1. fcc Co, dilute As solute: ML-r²SCAN ΔH_sol (elemental solute reference) 0.03 eV
2. cubic Mn (Fm-3m), dilute La solute: ML-r²SCAN ΔH_sol (elemental solute reference) 2.26 eV
3. Pd (P63/mmc), dilute Ge solute: ML-r²SCAN ΔH_sol (elemental solute reference) -1.43 eV
4. face-centered cubic Au, dilute Sb solute: ML-r²SCAN ΔH_sol (elemental solute reference) 0.60 eV
5. bcc W, dilute Sc solute: ML-r²SCAN ΔH_sol (elemental solute reference) 0.17 eV
6. Al (P63/mmc), dilute Ru solute: ML-r²SCAN ΔH_sol (elemental solute reference) -1.83 eV
7. hexagonal Zr (P6/mmm), dilute Sn solute: ML-r²SCAN ΔH_sol (elemental solute reference) -1.23 eV
8. body-centered tetragonal In, dilute Si solute: ML-r²SCAN ΔH_sol (elemental solute reference) 1.24 eV
9. bcc Mo, dilute Ag solute: ML-r²SCAN ΔH_sol (elemental solute reference) 1.98 eV